ML estimates for known or invented materials (not simulated directly):

At the ML-r2SCAN meta-GGA level, the (101) tetragonal AlTiN$_{2}$ surface (space group P4/mmm) shows a γ$_{surf}$ of 1.62 J/m².

According to ML-r2SCAN+rVV10, rhombohedral K$_{2}$Na$_{2}$MnAs$_{2}$ (space group R$\bar{3}$m) has an average electron effective mass of 0.231 m0.

According to ML-r2SCAN+rVV10, amorphous Sb50Hf30Zr20 oxynitride with 48% N (remark: a learned potential made the glass) has a Young's modulus E of 103 GPa.

According to ML-r2SCAN meta-GGA, the Au impurity in Ni at T = 900 K has a grain boundary segregation free energy of -0.59 eV.

According to ML-r2SCAN+rVV10 with HSE06 band edges, the Hf(0001)/C(110) (diamond type) interface has an n-type Schottky barrier height of 4.17 eV.

According to ML-r2SCAN meta-GGA, hexagonal ZnIn$_{3}$Ga$_{3}$Ge$_{2}$ (space group P$\bar{6}$2m) has a predicted energy band gap of 0.00 eV.

According to ML-r2SCAN+rVV10, amorphous Te$_{20.3}$Sn$_{6.7}$Zr$_{6.3}$O$_{66.7}$ (remark: a learned potential made the glass) has a mass density (ρ) of 5.52 g/cm³.

At the ML model of the study of adsorption in HSE06+D4 (starting from r2SCAN's structures) level, the (010) monoclinic HfZrVSe$_{4}$ surface (space group C2/m) shows a ΔE$_{ads}$ of H (HSE06-D4) of -0.24 eV.

According to ML-HSE06+D3, tetragonal Ga$_{2}$PoSe$_{2}$ (space group I4$_{1}$md) has a formation enthalpy of -0.52 eV atom⁻¹.

At the ML-r2SCAN meta-GGA level, monoclinic CuSn$_{2}$PbWO$_{9}$ (space group C2) shows an ε$_{s}$ of 33.9.

According to ML-r2SCAN+rVV10 with HSE06 band edges, Cmcm NiB(110) on I4/mmm Ba4Sb2O(001) (remark: this method failed a lab check) has an n-type Schottky barrier height of 0.47 eV.

According to ML-r2SCAN+U, the (001) MgFeSiO$_{4}$ olivine surface has an ionisation energy of 4.74 eV.